Compound  Symmetry  System  Theory  Remark  Result
amorphous 83Nb2O5·17Ta2O5  -  -  ML-r²SCAN with HSE06's shift  a learned potential made the glass; this method failed a lab check  predicted Tauc gap 4.17 eV
ScMn2Ga5  I4/mmm  (001) surface  an ML model of the study of adsorption in HSE06 (starting from r²SCAN's structures)  -  adsorption energy of O by HSE06 -0.67 eV
amorphous 64SiO2·30MgO·6TiO2  -  -  ML-DFT-HSE06  a learned potential made the glass  predicted gap with tail states 4.61 eV
CdMg8Se10Zn  P3m1  neutral v_{Se}, under selenium-rich conditions  ML-r²SCAN+rVV10  -  formation energy 3.20 eV